Estimates, from a fitted model

For each compound: ML-estimated shear modulus [GPa]; ML-estimated Young's modulus [GPa]; ML-estimated volume per atom V₀ [Å³]; ML-estimated enthalpy of formation [eV atom⁻¹]; ML-estimated Debye temperature [K]
GeGa<sub>2</sub>O<sub>4</sub> | 31 81 13.72 -1.99 353
hexagonal Hf<sub>0.8</sub>Zr<sub>0.2</sub> (No. 194) | 49 129 22.5 -0.06 232
cubic Ba<sub>0.92</sub>Ni<sub>4</sub>Sb<sub>1.59</sub>Sn<sub>10.41</sub> (No. 204) | 39 103 22.5 -0.32 246
InRu | 73 187 16.62 -0.06 320
Ta<sub>2</sub>CO | 140 358 11.59 -1.38 399
rhombohedral Ga<sub>1.98</sub>Fe<sub>0.02</sub>O<sub>3</sub> (No. 167) | 100 272 9.80 -2.24 613
RhHg | 49 131 16.40 0.00 225
Ca4Si4In | 35 85 24.4 -0.51 376
rhombohedral Nd<sub>2</sub>Te<sub>3</sub>O<sub>12</sub> (No. 167) | 55 141 13.46 -2.01 386
HfTiV | 33 87 18.06 -0.04 212
HfSe<sub>3</sub>Sr | 31 75 25.8 -1.83 228
Y2VO4(AsO4) | 56 151 12.92 -2.93 483
Si8Ni5Co | 73 200 12.48 -0.39 505
CuZnGaSe<sub>3</sub> | 29 78 22.1 -0.68 264
Fe<sub>0.5</sub>Mg<sub>0.5</sub>F<sub>2</sub> | 42 104 11.66 -3.15 509
NdAlS<sub>4</sub> | 29 73 21.7 -1.61 315